Calculated results with some random noise added

approximate HSE06 hybrid DFT gives N on O's site next to Sc on Hf's site in HfO2 in Pca21 a complex binding energy (positive means attraction) for N$_{\mathrm{O}}^{+4}$ + Sc$_{\mathrm{Hf}}^{-1}$ → (N$_{\mathrm{O}}$-Sc$_{\mathrm{Hf}}$)$^{+3}$ of 1.54 eV.

approximate HSE06 hybrid DFT predicts that Cl on O's site next to Cl on O's site in wurtzite ZnO in P63mc has a complex binding energy (positive means attraction) for Fermi energy at mid-gap of -0.86 eV.

approximate HSE06 hybrid DFT gives the vacancy–Si complex (Va$_{\mathrm{O}}$–Si$_{\mathrm{Ge}}$) in rutile germanium(IV) oxide in P4$_{2}$/mnm a complex binding energy (positive means attraction) for Si$_{\mathrm{Ge}}^{0}$ + Va$_{\mathrm{O}}^{+2}$ → (Si$_{\mathrm{Ge}}$-Va$_{\mathrm{O}}$)$^{+2}$ of 0.01 eV.

approximate HSE06 hybrid DFT gives the Hf–Hf complex (Hf$_{\mathrm{Al}}$–Hf$_{\mathrm{Al}}$) in α-aluminum(III) oxide a complex binding energy (positive means attraction) for Hf$_{\mathrm{Al}}^{-1}$ + Hf$_{\mathrm{Al}}^{0}$ → (Hf$_{\mathrm{Al}}$-Hf$_{\mathrm{Al}}$)$^{-1}$ of 1.96 eV.

approximate HSE06 hybrid DFT predicts that the vacancy–Ti complex (Va$_{\mathrm{O}}$–Ti$_{\mathrm{Ga}}$) in monoclinic gallium sesquioxide has a complex binding energy (positive means attraction) for Ti$_{\mathrm{Ga}}^{+1}$ + Va$_{\mathrm{O}}^{+2}$ → (Ti$_{\mathrm{Ga}}$-Va$_{\mathrm{O}}$)$^{+3}$ of -1.16 eV.

approximate HSE06 hybrid DFT predicts that a vacancy of Ge next to interstitial H in zinc-blende SiGe in F-43m (an ordered alloy) (remark: v_Ge–H_i(-2) can rearrange into a lower defect; v_Ge(-1) can rearrange into a lower defect) has a complex binding energy (positive means attraction) for Va$_{\mathrm{Ge}}^{-1}$ + H$_{\mathrm{i}}^{-1}$ → (Va$_{\mathrm{Ge}}$-H$_{\mathrm{i}}$)$^{-2}$ of 1.7 eV.

approximate HSE06 hybrid DFT gives Nb on Ti's site next to interstitial H in rutile TiO2 in P42/mnm (remark: sensitive to the host's soft mode) a complex binding energy (positive means attraction) for Nb$_{\mathrm{Ti}}^{0}$ + H$_{\mathrm{i}}^{0}$ → (Nb$_{\mathrm{Ti}}$-H$_{\mathrm{i}}$)$^{0}$ of 0 eV.

approximate HSE06 hybrid DFT predicts that Ge on Si's site next to Sb on Si's site in diamond cubic Si in Fd-3m has a complex binding energy (positive means attraction) for Ge$_{\mathrm{Si}}^{0}$ + Sb$_{\mathrm{Si}}^{+1}$ → (Ge$_{\mathrm{Si}}$-Sb$_{\mathrm{Si}}$)$^{+1}$ of 0 eV.

approximate HSE06 hybrid DFT gives As on Si's site next to a vacancy of C in 4H-SiC in P63mc a complex binding energy (positive means attraction) for As$_{\mathrm{Si}}^{+1}$ + Va$_{\mathrm{C}}^{+1}$ → (As$_{\mathrm{Si}}$-Va$_{\mathrm{C}}$)$^{+2}$ of 0.65 eV.

approximate HSE06 hybrid DFT gives the Mg–In complex (Mg$_{\mathrm{Ga}}$–In$_{\mathrm{Ga}}$) in wurtzite gallium mononitride (remark: a level of In_Ga–Mg_Ga(0) may be missing) a complex binding energy (positive means attraction) for In$_{\mathrm{Ga}}^{0}$ + Mg$_{\mathrm{Ga}}^{0}$ → (In$_{\mathrm{Ga}}$-Mg$_{\mathrm{Ga}}$)$^{0}$ of 0.05 eV.

approximate HSE06 hybrid DFT predicts that the La–Ga complex (La$_{\mathrm{Zr}}$–Ga$_{\mathrm{Zr}}$) in monoclinic zirconium(IV) oxide (remark: the host may rearrange around Ga_Zr–La_Zr(+1); a lower state of Ga_Zr–La_Zr(+1) may be missing; the host may rearrange around Ga_Zr(+2); the host may rearrange around La_Zr(+2)) has a complex binding energy (positive means attraction) for Fermi level at the host's own trapped hole's level of 1.85 eV.

approximate HSE06 hybrid DFT predicts that the Sn–Ge complex (Sn$_{\mathrm{In}}$–Ge$_{\mathrm{In}}$) in cubic diindium trioxide has a complex binding energy (positive means attraction) for Fermi energy at mid-gap of -0.45 eV.

approximate HSE06 hybrid DFT predicts that the Hf–C complex (Hf$_{\mathrm{Al}}$–C$_{\mathrm{N}}$) in wurtzite aluminium nitride in P6$_{3}$mc has a complex binding energy (positive means attraction) for Fermi energy at mid-gap of 0.89 eV.

approximate HSE06 hybrid DFT gives F on O's site next to Si on Hf's site in HfZrO4 in Pc (an ordered alloy) (remark: some electrons of F_O–Si_Hf(-2) may be the host's own; some electrons of Si_Hf(-2) may be the host's own) a complex binding energy (positive means attraction) for F$_{\mathrm{O}}^{0}$ + Si$_{\mathrm{Hf}}^{-2}$ → (F$_{\mathrm{O}}$-Si$_{\mathrm{Hf}}$)$^{-2}$ of 0.62 eV.

approximate HSE06 hybrid DFT predicts that Al on Ga's site next to a vacancy of Zn in InGaZnO4 in P2/m (an ordered alloy) (remark: the host may rearrange around Al_Ga–v_Zn(+1); a lower state of Al_Ga–v_Zn(+1) may be missing; Al_Ga–v_Zn can rearrange into a lower defect; the host may rearrange around v_Zn(+1); a lower state of v_Zn(+1) may be missing) has a complex binding energy (positive means attraction) for Al$_{\mathrm{Ga}}^{0}$ + Va$_{\mathrm{Zn}}^{+1}$ → (Al$_{\mathrm{Ga}}$-Va$_{\mathrm{Zn}}$)$^{+1}$ of -0.11 eV.

approximate HSE06 hybrid DFT gives the vacancy–Mg complex (Va$_{\mathrm{Sc}}$–Mg$_{\mathrm{Sc}}$) in cubic scandium sesquioxide in Ia$\bar{3}$ (remark: Mg_Sc–v_Sc(-4) may not be converged) a complex binding energy (positive means attraction) for Mg$_{\mathrm{Sc}}^{-1}$ + Va$_{\mathrm{Sc}}^{-3}$ → (Mg$_{\mathrm{Sc}}$-Va$_{\mathrm{Sc}}$)$^{-4}$ of -0.81 eV.

approximate HSE06 hybrid DFT predicts that La on Zr's site next to La on Zr's site in ZrSiO4 in I41/amd has a complex binding energy (positive means attraction) for Fermi energy at the valence band edge of 0.03 eV.

approximate HSE06 hybrid DFT gives the Sb–vacancy pair (E center) (Va$_{\mathrm{Ge}}$–Sb$_{\mathrm{Ge}}$) in alpha-germanium a complex binding energy (positive means attraction) for neutral pair from neutral constituents of 1.56 eV.